Machine-learning estimates, not calculations

At the ML-predicted r2SCAN+rVV10 level, Hf(10-10) on top of TiAl(001) shows a work of separation of 4 J/m².
At the ML-predicted r2SCAN+rVV10 level, Co2MnAl(100) on top of rhombohedral MoS2(0001) (remark: this method failed a lab check: work of separation) shows a work of separation of 1.5 J/m².
According to ML-predicted r2SCAN+rVV10, PdCu3(100) on top of Au(100) has a work of separation of 3.2 J/m².
At the ML-predicted r2SCAN+rVV10 level, cubic TaN(100) on top of Cs2HgO2(001) (remark: this method failed a lab check: work of separation) shows a work of separation of 0.5 J/m².
According to ML-predicted r2SCAN+rVV10, TiAl(001) on top of LiRhO2(10-14) (remark: this method failed a lab check: work of separation) has a work of separation of 4.5 J/m².
At the ML-predicted r2SCAN+rVV10 level, WSe2(0001) on top of CsCuO(110) shows a work of separation of 0.3 J/m².
According to ML-predicted r2SCAN+rVV10, LaCuO2(11-20) on top of Th2N2Te(101) has a work of separation of 1 J/m².
At the ML-predicted r2SCAN+rVV10 level, Hf2Si(001) on top of MgGeP2(110) (remark: this method failed a lab check: work of separation) shows a work of separation of 3.3 J/m².
At the ML-predicted r2SCAN+rVV10 level, AgCl(110) on top of Cu2GeSe3(010) shows a work of separation of 0.8 J/m².
At the ML-predicted r2SCAN+rVV10 level, Na(110) on Na2O(111) (antifluorite structure) (remark: this method failed a lab check: a work of adhesion's change between two substrates) shows a work of separation of 0.3 J/m².
At the ML-predicted r2SCAN+rVV10 level, Pnma Fe3C(110) on Pm-3m SrMg(110) shows a work of separation of 1.9 J/m².
At the ML-predicted r2SCAN+rVV10 level, NiS(11-20) on top of CuAu3(110) shows a work of separation of 1.7 J/m².